Estimated by a model fitted to DFT

## 4H-SiC [P6₃mc], Zr-Al pair (Zr_{Si}–Al_{Si})
surrogate HSE06 results
binding energy (positive if they attract) (Al_Si(-1) + Zr_Si(0) → Al_Si–Zr_Si(-1)): 0.04 eV

## wurtzite ZnO [P6₃mc], In-Cl pair (In_{Zn}–Cl_{O})
estimated HSE06 results
binding energy (positive if they attract) (between neutral defects): -0.79 eV

## wurtzite GaN [P6₃mc], Be-W pair (Beᵢ–W_{Ga})
estimated HSE06 results
binding energy (positive if they attract) (W_Ga(+2) + Be_i(+2) → W_Ga–Be_i(+4)): -1.65 eV

## theta-Al₂O₃, Ta-Ge pair (Ta_{Al}–Ge_{Al})
surrogate HSE06 results
binding energy (positive if they attract) (Ge_Al(+1) + Ta_Al(0) → Ge_Al–Ta_Al(+1)): 0.52 eV

## diamond cubic Si, Sc-Ge pair (Sc_{Si}–Ge_{Si})
ML-HSE06 results
binding energy (positive if they attract) (Fermi level at the conduction band's bottom): 0.1 eV

## C [Fd-3m], B on C's site next to W on C's site
ML-predicted HSE06 results
binding energy (positive if they attract) (B_C(-1) + W_C(+2) → B_C–W_C(+1)): 2.95 eV

## zircon (ZrSiO₄), Cl-As pair (Clᵢ–As_{Si})
surrogate HSE06 results
binding energy (positive if they attract) (between neutral defects): 2.17 eV

## zinc-blende GaAs, La-Cu pair (La_{Ga}–Cu_{Ga})
ML-estimated HSE06 results
binding energy (positive if they attract) (Cu_Ga(0) + La_Ga(0) → Cu_Ga–La_Ga(0)): 0.25 eV

## β-Ga₂O₃ [C2/m], Ti-Si pair (Ti_{Ga}–Si_{O})
ML-estimated HSE06 results
binding energy (positive if they attract) (Si_O(0) + Ti_Ga(+1) → Si_O–Ti_Ga(+1)): 0.17 eV

## 2H-WSe2 [P63/mmc], Ba on W's site next to Ba on W's site
ML-estimated HSE06 results
binding energy (positive if they attract) (Fermi level at the conduction band's bottom): 0.04 eV

## beta-Si₃N₄, Sr-C pair (Sr_{Si}–C_{N})
ML-estimated HSE06 results
binding energy (positive if they attract) (C_N(-1) + Sr_Si(-1) → C_N–Sr_Si(-2)): 0.04 eV

## alpha-SnO [P4/nmm], Nb-N pair (Nb_{Sn}–N_{O})
estimated HSE06 results
binding energy (positive if they attract) (N_O(-1) + Nb_Sn(+1) → N_O–Nb_Sn(0)): 0.45 eV

## cubic ZnTe, Ga-C pair (Ga_{Te}–C_{Te})
ML-predicted HSE06 results
binding energy (positive if they attract) (between neutral defects): 0.79 eV

## alpha-quartz SiO₂, F-P pair (Fᵢ–P_{O})
estimated HSE06 results
binding energy (positive if they attract) (between neutral defects): 3.97 eV

## fluorite CaF₂, Na-Cu pair (Na_{Ca}–Cu_{Ca})
ML-HSE06 results
binding energy (positive if they attract) (between neutral defects): 1.04 eV

## rutile SnO₂, Cl-Al pair (Cl_{O}–Al_{Sn})
ML-estimated HSE06 results
binding energy (positive if they attract) (Al_Sn(0) + Cl_O(+1) → Al_Sn–Cl_O(+1)): 0.98 eV

## zinc-blende InP [F4̄3m], N-Ga pair (Nᵢ–Ga_{P})
ML-predicted HSE06 results
binding energy (positive if they attract) (Fermi level at the valence band's top): 0.89 eV

## zinc-blende AlAs [F4̄3m], Sn-F pair (Sn_{Al}–F_{As})
ML-estimated HSE06 results
binding energy (positive if they attract) (F_As(-2) + Sn_Al(+1) → F_As–Sn_Al(-1)): 1.74 eV

## HfO2 [Pca21], Cd on Hf's site next to Li on Hf's site
ML-HSE06 results
binding energy (positive if they attract) (Cd_Hf(-2) + Li_Hf(-3) → Cd_Hf–Li_Hf(-5)): -0.76 eV

## wurtzite BeO [P63mc], Cu on Be's site next to Ge on Be's site
ML-predicted HSE06 results
binding energy (positive if they attract) (Cu_Be(0) + Ge_Be(+2) → Cu_Be–Ge_Be(+2)): 0.07 eV

## HfZrO₄ [Pc], N-C pair (N_{O}–C_{Hf}), modeled as an ordered alloy
ML-predicted HSE06 results
binding energy (positive if they attract) (C_Hf(0) + N_O(+3) → C_Hf–N_O(+3)): 3.1 eV

## hexagonal BN, Cr-B pair (Crᵢ–B_{N})
ML-predicted HSE06 results
binding energy (positive if they attract) (B_N(-1) + Cr_i(+1) → B_N–Cr_i(0)): 4.03 eV

## cuprite Cu₂O, Be-N pair (Beᵢ–N_{O})
ML-predicted HSE06 results
binding energy (positive if they attract) (Fermi level at the valence band's top): 1.3 eV

## c-In₂O₃, W-S pair (W_{In}–S_{O})
surrogate HSE06 results
binding energy (positive if they attract) (S_O(+2) + W_In(+3) → S_O–W_In(+5)): -1.6 eV